Rough figures, taken from calculations and perturbed at random

| compound | symmetry | case | functional | remark | result |
|---|---|---|---|---|---|
| zincblende gallium(III) antimonide | - | Zn-on-Ga substitution paired with a Ga-on-Sb antisite | approximate HSE | - | transition level above valence band (-1/-2) 0.92 eV |
| hexagonal La2O3 | P-3m1 | Si on La's site | approximate HSE | - | transition level above valence band (+1/-1) 4.76 eV |
| wurtzite BeO | P63mc | interstitial H next to interstitial H | approximate HSE | - | transition level above valence band (+2/0) 4.35 eV |
| monoclinic indium gallium zinc oxide | P2/m, monoclinic | F interstitial defect, ordered alloy | approximate HSE | F_i can rearrange into a lower defect | transition level above valence band (0/-1) 1.25 eV |
| ferroelectric orthorhombic hafnium dioxide | - | vacant O site paired with an Y-on-Hf substitution | approximate HSE | - | transition level above valence band (+2/+1) 0.52 eV |
| m-zirconium oxide | - | Y-on-Zr substitution paired with a Ti-on-Zr substitution | approximate HSE | the host may rearrange around Ti_Zr–Y_Zr(+1) | transition level above valence band (+1/0) 0.6 eV |
| wurtzite AlN | P63mc | Ca on Al's site next to Mg on Al's site | approximate HSE | - | transition level above valence band (-1/-2) 2.26 eV |
| bixbyite indium sesquioxide | Ia-3, cubic | Zr-on-In substitution paired with a C-on-O substitution | approximate HSE | the host may rearrange around C_O–Zr_In(+5); C_O–Zr_In(+5) may not be converged; C_O–Zr_In(+2) has rearranged away from the named sites | transition level above valence band (+5/+2) 1.91 eV |
| monoclinic hafnium zirconate | Pc, monoclinic | vacant Zr site paired with a W-on-Hf substitution, ordered alloy | approximate HSE | a level of W_Hf–v_Zr may be missing | transition level above valence band (-3/-4) 4.39 eV |
| C-type yttrium(III) oxide | - | N-on-O substitution paired with a Ca-on-Y substitution | approximate HSE | the host may rearrange around Ca_Y–N_O(+5); Ca_Y–N_O(+5) may not be converged | transition level above valence band (+5/+3) 0.31 eV |
| 2H-molybdenum(IV) sulfide | - | Ti-on-Mo substitution paired with a P-on-S substitution | approximate HSE | - | transition level above valence band (-1/-2) 0.89 eV |
| alpha-gallium mononitride | - | P-on-N substitution paired with an In-on-Ga substitution | approximate HSE | - | transition level above valence band (+1/0) -0.01 eV |
| sapphire (aluminium oxide) | - | Zn-on-Al substitution paired with a Ca-on-Al substitution | approximate HSE | the host may rearrange around Ca_Al–Zn_Al(+2); the host may rearrange around Ca_Al–Zn_Al(+1) | transition level above valence band (+2/+1) 0.24 eV |
| low quartz (silicon(IV) oxide) | - | Na interstitial defect paired with a C-on-Si substitution | approximate HSE | the host may rearrange around C_Si–Na_i(-1); the host may rearrange around C_Si–Na_i(-2); some electrons of C_Si–Na_i(-2) may be the host's own; C_Si–Na_i can rearrange into a lower defect | transition level above valence band (-1/-2) 7.51 eV |
| CuAu-I ordered InGaAs$_{2}$ | P-4m2, tetragonal | vacant As site paired with a Zn-on-Ga substitution, ordered alloy | approximate HSE | - | transition level above valence band (+2/0) -0.51 eV |
| rhombohedral LaAlO3 | R-3c | F on O's site next to a vacancy of O | approximate HSE | - | transition level above valence band (+2/+1) 3.97 eV |
| zinc-blende InP | F-43m | O on P's site next to Sn on In's site | approximate HSE | - | transition level above valence band (+2/0) 1.09 eV |
| wurtzite zinc monoxide | - | Mg-on-Zn substitution paired with a Li-on-Zn substitution | approximate HSE | - | transition level above valence band (0/-1) 0.66 eV |
| 4H-carborundum | - | Sc-on-Si substitution paired with a Sc-on-Si substitution | approximate HSE | - | transition level above valence band (-1/-2) 1.08 eV |
| zincblende SiGe | - | vacant Si site paired with a Sn-on-Ge substitution, ordered alloy | approximate HSE | - | transition level above valence band (-1/-2) 0.36 eV |
| c-elemental silicon | - | In at a substitutional site paired with Ga at a substitutional site | approximate HSE | - | transition level above valence band (0/-1) 1.11 eV |
| fluorite calcium difluoride | - | vacant F site | approximate HSE | - | transition level above valence band (0/-1) 8.64 eV |
| tetragonal SrTiO3 | I4/mcm | Fe on Ti's site | approximate HSE | sensitive to the host's soft mode; the perfect host can distort, which the reference lacks | transition level above valence band (-1/-2) 2.82 eV |
| zinc-blende GaAs | F-43m | Si on As's site next to a vacancy of Ga | approximate HSE | Si_As–v_Ga can rearrange into a lower defect | transition level above valence band (-2/-3) 0.92 eV |